Machine-learning estimates, not calculations

P4/mmm TiAl(110) on Fm-3m LaTe(100) / surrogate r2SCAN+rVV10 / ideal work of separation: 1.33 J m-2
Sr(001) on top of SnO2(110) (rutile type) / surrogate r2SCAN+rVV10 (remark: this method failed a lab check: a work of adhesion's change between two substrates) / ideal work of separation: 2.49 J m-2
Fm-3m YH2(111) on Fd-3m Ag2MoO4(111) / surrogate r2SCAN+rVV10 (remark: this method failed a lab check: work of separation) / ideal work of separation: 1.72 J m-2
Ir(111) on top of BN(0001) (layered boron nitride structure) / surrogate r2SCAN+rVV10 (remark: this method failed its lab check) / ideal work of separation: 0.44 J m-2
P63/mmc Ru(10-10) on Fd-3m SrPd2(100) / surrogate r2SCAN+rVV10 / ideal work of separation: 3.21 J m-2
cubic BaO(100) on top of cubic ThO2(110) / surrogate r2SCAN+rVV10 / ideal work of separation: 1.37 J m-2
Fe(110) on BiOCl(001) (matlockite structure) / surrogate r2SCAN+rVV10 (remark: this method failed a lab check: a work of adhesion's change between two substrates) / ideal work of separation: 0.71 J m-2
cubic CoAl(110) on top of cubic CsCl(100) / surrogate r2SCAN+rVV10 (remark: this method failed a lab check: work of separation) / ideal work of separation: 0.45 J m-2
antifluorite K2Te(110) on top of cubic ZnAl2O4(110) / surrogate r2SCAN+rVV10 / ideal work of separation: 0.8 J m-2
β-Mn-type Mo3Al2C(110) on top of tetragonal Ti2N(111) / surrogate r2SCAN+rVV10 / ideal work of separation: 4.03 J m-2
Fe2P-type Pd2Si(0001) on top of rhombohedral NaTmS2(0001) / surrogate r2SCAN+rVV10 (remark: this method failed a lab check: work of separation) / ideal work of separation: 0.75 J m-2
cubic SrS(100) on top of rhombohedral KSmS2(0001) / surrogate r2SCAN+rVV10 / ideal work of separation: 0.21 J m-2
Pmmm KAuO2(001) on Pmc21 AlGaN2(010) [wurtzite (10-10)] / surrogate r2SCAN+rVV10 / ideal work of separation: 0.39 J m-2
hexagonal CaAgP(0001) on top of tetragonal PdSe(100) / surrogate r2SCAN+rVV10 / ideal work of separation: 1.6 J m-2
orthorhombic CaSnO3(010) on top of tetragonal Sr3Ti2O7(001) / surrogate r2SCAN+rVV10 / ideal work of separation: 2.68 J m-2
CoAl(110) on top of MoB(110) (α-MoB type) / surrogate r2SCAN+rVV10 (remark: this method has passed no lab check, and failed one on pairs that react) / ideal work of separation: 4.02 J m-2
cubic FeNi3(111) on top of hexagonal Ta5N6(0001) / surrogate r2SCAN+rVV10 / ideal work of separation: 3.02 J m-2
cubic TiN(100) on top of rhombohedral TlBiS2(10-11) / surrogate r2SCAN+rVV10 (remark: this method failed a lab check: work of separation) / ideal work of separation: 0.57 J m-2
cubic HfRu(110) on top of monoclinic Ni5Ge3(100) / surrogate r2SCAN+rVV10 / ideal work of separation: 4.03 J m-2
trigonal SrMg2N2(10-11) on top of monoclinic ScTaO4(110) / surrogate r2SCAN+rVV10 / ideal work of separation: 1.3 J m-2
t-HfO2(100) on top of rhombohedral Cs2O(0001) / surrogate r2SCAN+rVV10 / ideal work of separation: 0.39 J m-2
Pnma SnSe(100) on P21 Te2O5(10-1) / surrogate r2SCAN+rVV10 / ideal work of separation: 0.7 J m-2
bcc Cr(110) on top of half-Heusler HoNiSb(110) / surrogate r2SCAN+rVV10 (remark: this method failed a lab check: work of separation) / ideal work of separation: 2.75 J m-2
R-3m RbDyO2(10-14) on R-3m MgAl2Se4(0001) / surrogate r2SCAN+rVV10 / ideal work of separation: 0.33 J m-2
F-43m GaAs(111)A on P-3m1 SnSe2(0001) / surrogate r2SCAN+rVV10 / ideal work of separation: 0.47 J m-2
rhombohedral Pt3Te4(0001) on top of tetragonal ZnGeAs2(110) / surrogate r2SCAN+rVV10 (remark: this method failed a lab check: work of separation) / ideal work of separation: 0.35 J m-2
cubic TiC(100) on top of cubic LaMg(100) / surrogate r2SCAN+rVV10 / ideal work of separation: 2.19 J m-2
R-3m PdCoO2(0001) on R-3 ZnTiO3(0001) / surrogate r2SCAN+rVV10 (remark: this method failed a lab check: work of separation) / ideal work of separation: 2.63 J m-2
cubic ThO2(110) on top of orthorhombic CsS(011) / surrogate r2SCAN+rVV10 / ideal work of separation: 0.6 J m-2
Ag(001) on top of B-terminated Ta2B(001) (CuAl2 type) / surrogate r2SCAN+rVV10 (remark: this method has passed no lab check, and failed one on pairs that react) / ideal work of separation: 2.72 J m-2
orthorhombic Sr3GeO(010) on top of cubic BeS(100) / surrogate r2SCAN+rVV10 / ideal work of separation: 2.31 J m-2
I4/mmm MoSi2(001) on R-3m Th3N4(0001) / surrogate r2SCAN+rVV10 (remark: this method failed a lab check: work of separation) / ideal work of separation: 2.28 J m-2